Estimated by a model fitted to DFT

Th(100) on a Ti₂AlN(0001) substrate was studied in estimated r2SCAN+rVV10, where its work of separation per unit area equals 3.04 J/m^2.
ThTe(110) on a SrNb₂O₆(010) substrate was studied in estimated r2SCAN+rVV10 (remark: this method failed a lab check: work of separation), where its work of separation per unit area equals 1.63 J/m^2.
Within estimated r2SCAN+rVV10, Pd₅B₂(100) on a Ti₃Ge(101) substrate is found to have a work of separation per unit area of 3.78 J/m^2.
Tb(101̄0) on a LaCd(100) substrate was studied in estimated r2SCAN+rVV10, where its work of separation per unit area equals 1.92 J/m^2.